Surrogate-model predictions

SiC, interstitial Ru with charge +3, 4H / ML-predicted r2SCAN / long-range migration barrier: 2.91 eV